Calculated results with some random noise added

{"compound": "Hf0.5Zr0.5O2 in hafnia's polar orthorhombic form, with Hf and Zr in alternate (001) planes", "system": "Al_Hf-Sc_Hf pair", "method": "approximate HSE06", "remark": "the host may rearrange around Al_Hf–Sc_Hf(+1); the host may rearrange around Al_Hf–Sc_Hf(0)", "+1/0 thermodynamic level (from VBM) [eV]": 0.64}
{"compound": "β-Ga2O3", "system": "Li_Ga-Sn_Ga pair", "method": "approximate HSE06", "thermodynamic charge transition level (+2/+1) from the valence band [eV]": 1}
{"compound": "4H-SiC", "system": "complex of carbon on the silicon site and a fluorine atom occupying a carbon site", "method": "approximate HSE06", "thermodynamic 0/-1 level above the valence band [eV]": 2.88}
{"compound": "silicon", "system": "Au at a site normally held by Si with a single B atom replacing Si as its nearest neighbour", "method": "approximate HSE06", "0/-1 level relative to the VBM [eV]": 0.18}
{"compound": "rhombohedral LaAlO3", "space_group": "R-3c", "system": "Mg replacing an Al atom", "method": "approximate HSE06", "+2/+1 charge-state transition energy above the VBM [eV]": 0.32}
{"compound": "monoclinic ZrO2", "system": "Cl on the O sublattice adjacent to F occupying one O site", "method": "approximate HSE06", "+1/0 level, VBM-referenced [eV]": 5.03}
{"compound": "monoclinic HfO2", "space_group": "P21/c", "system": "Mg on Hf's site next to interstitial Li", "method": "approximate HSE06", "remark": "the host may rearrange around Mg_Hf–Li_i(+1)", "transition level for +1/-1 relative to the VBM [eV]": 0.89}
{"compound": "h-BN", "system": "B substituting for N next to a Mg_B substitution", "method": "approximate HSE06", "ε(0/-1) − E_V [eV]": 2.6}